Note: every value here is a machine-learned estimate of the named method's result; none was calculated or measured. Some random noise has been added.

The binding energy (cost of moving the two defects far apart, all species neutral) that ML-HSE06 assigns to interstitial vanadium adjacent to substitutional Re on the Hf site in hafnon, HfSiO4 is about 7.2 eV.
What does ML-HSE06 give for the binding energy (energy released when two neutral defects form a neutral pair) of a pair of adjacent defects in tetragonal SrTiO3 comprising the N interstitial and the Mg-on-Ti substitution? 0.6 eV.
Note on monolayer MoTe2 with the S_Mo substitutional defect sitting right next to Cr occupying one Te site (remark: all defects neutral): defect-defect binding energy with ML-HSE06 is 2.5 eV.
The ML-HSE06 data give the pairing energy (isolated neutral defects minus neutral pair, positive if bound) for a pair of adjacent defects in bulk hexagonal BN comprising a single Pd interstitial and interstitial Fe as 1.7 eV.
